# Values estimated by a neural network for known or invented materials (not first-principles results)

ML-r2SCAN gives Al4C3As (space group P63/mmc, no. 194) a solar-weighted absorptance of an optically thick sample of 59.1 %. ML-r2SCAN predicts that ScCdGeZn (space group F-43m, no. 216) has a solar-weighted absorptance of an optically thick sample of 36.5 %. ML-r2SCAN predicts that La2Pt5Sn (space group Cm, no. 8) has a solar-weighted absorptance of an optically thick sample of 43.7 %. ML-r2SCAN predicts that Mn4CoIrNi2 (space group P-4m2, no. 115) has a solar-weighted absorptance of an optically thick sample of 42.0 %.